ML-r2SCAN+rVV10 gives amorphous Se₀.₆₉Sb₀.₂₆Si₀.₀₅ (remark: a learned potential made the glass) a Young's modulus E of 17.7 GPa.